Values estimated by a neural network for possibly hypothetical materials (not calculations):

ML-r²SCAN+rVV10 run on WN(10-10) (P-6m2) deposited on Co2FeAl(110) (Fm-3m) (remark: this method failed a lab check) finished: ideal work of separation = 3.04 J/m^2
ML-r²SCAN+rVV10 run on amorphous Al54Hf34Zr12 oxide (remark: a learned potential made the glass) finished: E_form = -3.46 eV/atom
ML-r²SCAN run on Sc0.51Hf0.31La0.18O1.66 glass (remark: a learned potential made the glass) finished: static dielectric constant ε0 = 21.3
ML-r²SCAN+rVV10 run on Ni(001) coating on N-terminated Ti3AlN(001) (antiperovskite type) (remark: this method failed a lab check) finished: ideal work of separation = 4.00 J/m^2